Estimates, from a fitted model

Columns: ML-estimated bandgap [electronvolts]; ML-estimated bulk modulus B [GPa]; ML-estimated Debye temperature Θ_D [K]; ML-estimated dielectric constant
Ca0.92Cd0.08Cl2 is 6.98, 27, 250, 6.7
Fe1 O9 Ru2 Y3 is 0.88, 170, 445, 18
Ag1 H1 O3 Sm2 is 2.86, 100, 309, 18
Mg0.94Zn0.06S is 5.05, 77, 516, 16
CdAg0.85Na0.15PO4 is 3.73, 90, 328, 10
Ba4 Gd1 O10 Y3 (Cm) is 4.94, 100, 355, 21
Br6 K2 Lu1 Rb1 is 5.46, 14, 135, 6.4
VZn2N2.98O0.02 is 2.12, 150, 498, 15
Bi2Te0.2Se2.8 is 0.38, 41, 176, 100
Ag1 Ba1 F1 Se1 is 2.49, 53, 229, 14
Ba1 Co1 N1 O1 is 0.75, 80, 308, 16
La1.7Y0.3Ti3ZnO10 is 3.36, 150, 484, 47
Ca0.9Ga0.1P0.19S0.81 is 2.65, 59, 391, 12
CsZn0.4Sr0.6N is 1.30, 31, 172, 16
YTa0.48As0.52O4 is 4.91, 170, 472, 13
Al0.2In0.8Sb is 0.55, 49, 218, 16
N1 O11 Sb3 Se2 is 3.72, 46, 298, 11
AlSe (aluminum monoselenide) is 2.32, 30, 243, 8
Cs4Hg0.95Cu0.05Se4HO0.5 is 1.54, 15, 114, 9
Fe(NTiS)2 is 0.82, 130, 471, 36
Cr0.94Ni0.06Si2 is 0.39, 170, 789, 48
Rb2Cr5ClO14 is 1.62, 23, 255, 7.9
La1 Mo1 N3 is 1.08, 160, 432, 40
Co2 O6 Zn3 is 2.01, 200, 458, 12